Surrogate-model predictions

surrogate r2SCAN+rVV10 gives a lithium chloride (100)/scandium nitride (100) junction an ideal work of separation (W_sep) of 0.43 J/m^2.
surrogate r2SCAN+rVV10 gives a magnesium fluoride (100)/zinc metastannate (11-20) junction an ideal work of separation (W_sep) of 2.05 J/m^2.